Q: What does ML-r2SCAN+U give for CrMoF$_7$ (No. 1) (remark: without LO-TO splitting)?
A: The ω$_{max}$(Γ) is 683 cm⁻¹.

Q: What does ML-r2SCAN give for Li2HfN2 (P-3m1) (remark: without LO-TO splitting)?
A: The ω$_{max}$(Γ) is 659 cm⁻¹.

Task: estimate the ML-r2SCANh result for KGeSe$_3$ (No. 1) (remark: without LO-TO splitting).
Answer: ω$_{max}$(Γ) 327 cm⁻¹

Q: What does ML-r2SCAN give for Ca$_2$Ni$_2$YS$_5$ (No. 12) (remark: without LO-TO splitting)?
A: The ω$_{max}$(Γ) is 353 cm⁻¹.

Task: estimate the ML-r2SCAN result for SrCa$_2$Lu$_2$As$_2$O$_{11}$ (No. 2) (remark: without LO-TO splitting).
Answer: ω$_{max}$(Γ) 800 cm⁻¹

Task: estimate the ML-r2SCAN result for ZrTa(PO$_4$)$_3$ (No. 2) (remark: without LO-TO splitting).
Answer: ω$_{max}$(Γ) 1276 cm⁻¹

Task: estimate the ML-r2SCAN+rVV10 result for Nd$_5$AgTe$_4$ (No. 71) (remark: without LO-TO splitting).
Answer: ω$_{max}$(Γ) 160 cm⁻¹

Q: What does ML-r2SCANh give for RbHI$_2$ (No. 31) (remark: without LO-TO splitting)?
A: The ω$_{max}$(Γ) is 1170 cm⁻¹.

Q: What does ML-r2SCAN give for Ba$_3$Y$_4$O$_9$ (No. 155) (remark: without LO-TO splitting)?
A: The ω$_{max}$(Γ) is 662 cm⁻¹.

Task: estimate the ML-r2SCAN+U result for Bi$_2$Se$_2$O$_7$ (No. 160) (remark: without LO-TO splitting).
Answer: ω$_{max}$(Γ) 795 cm⁻¹

Q: What does ML-r2SCAN give for U$_2$GeO$_8$·2H$_2$O (No. 70) (remark: without LO-TO splitting)?
A: The ω$_{max}$(Γ) is 3736 cm⁻¹.

Q: What does ML-r2SCAN give for Ag$_2$FeSnS$_4$ (No. 121) (remark: without LO-TO splitting)?
A: The ω$_{max}$(Γ) is 329 cm⁻¹.

Q: What does ML-r2SCAN+rVV10 give for CsLi2Bi (P-3m1) (remark: without LO-TO splitting)?
A: The ω$_{max}$(Γ) is 384 cm⁻¹.

Task: estimate the ML-r2SCANh result for BaCa$_3$Ti$_4$O$_{12}$ (No. 107) (remark: without LO-TO splitting).
Answer: ω$_{max}$(Γ) 840 cm⁻¹

Task: estimate the ML-r2SCAN+rVV10 result for Cd$_4$HfAs$_4$ (No. 137) (remark: without LO-TO splitting).
Answer: ω$_{max}$(Γ) 254 cm⁻¹

Q: What does ML-r2SCANh give for Sr4Al2Ge7O21 (Pnma) (remark: without LO-TO splitting)?
A: The ω$_{max}$(Γ) is 941 cm⁻¹.

Task: estimate the ML-r2SCAN0 result for RbY$_3$AgF$_{12}$ (No. 107) (remark: without LO-TO splitting).
Answer: ω$_{max}$(Γ) 531 cm⁻¹

Task: estimate the ML-r2SCAN result for LaAlTeO$_6$ (No. 163) (remark: without LO-TO splitting).
Answer: ω$_{max}$(Γ) 764 cm⁻¹

Q: What does ML-r2SCANh give for Sm$_3$N$_2$F$_3$ (No. 187) (remark: without LO-TO splitting)?
A: The ω$_{max}$(Γ) is 617 cm⁻¹.

Q: What does ML-r2SCAN give for Mn2FeAl (F-43m) (remark: without LO-TO splitting)?
A: The ω$_{max}$(Γ) is 334 cm⁻¹.

Task: estimate the ML-r2SCAN result for Cu$_3$ScO$_6$ (No. 65) (remark: without LO-TO splitting).
Answer: ω$_{max}$(Γ) 683 cm⁻¹

Task: estimate the ML-r2SCAN+rVV10 result for BiRuSe (No. 14) (remark: without LO-TO splitting).
Answer: ω$_{max}$(Γ) 271 cm⁻¹

Q: What does ML-HSE06 give for HfTiSi2S10 (P4/nmm) (remark: without LO-TO splitting)?
A: The ω$_{max}$(Γ) is 673 cm⁻¹.

Q: What does ML-r2SCAN+rVV10 give for BaSe (No. 189) (remark: without LO-TO splitting)?
A: The ω$_{max}$(Γ) is 144 cm⁻¹.

Task: estimate the ML-r2SCAN result for Ra2Ga2Ag2SbP3 (P21) (remark: without LO-TO splitting).
Answer: ω$_{max}$(Γ) 312 cm⁻¹

Q: What does ML-HSEsol give for Rb$_3$Y$_3$PaSe$_8$ (No. 166) (remark: without LO-TO splitting)?
A: The ω$_{max}$(Γ) is 210 cm⁻¹.

Task: estimate the ML-r2SCAN+rVV10 result for Hf(SeO$_3$)$_2$ (No. 147) (remark: without LO-TO splitting).
Answer: ω$_{max}$(Γ) 926 cm⁻¹

Task: estimate the ML-r2SCAN result for Li$_2$NiGe (No. 216) (remark: without LO-TO splitting).
Answer: ω$_{max}$(Γ) 427 cm⁻¹

Q: What does ML-r2SCAN+rVV10 give for RbGdTe$_2$ (No. 166) (remark: without LO-TO splitting)?
A: The ω$_{max}$(Γ) is 144 cm⁻¹.

Task: estimate the ML-r2SCAN+rVV10 result for Ag$_3$Ga$_3$GeSe$_8$ (No. 81) (remark: without LO-TO splitting).
Answer: ω$_{max}$(Γ) 282 cm⁻¹

Q: What does ML-HSE06 give for SmTiO$_3$I (No. 12) (remark: without LO-TO splitting)?
A: The ω$_{max}$(Γ) is 773 cm⁻¹.

Task: estimate the ML-r2SCAN result for HgZn$_2$Te$_3$ (No. 9) (remark: without LO-TO splitting).
Answer: ω$_{max}$(Γ) 182 cm⁻¹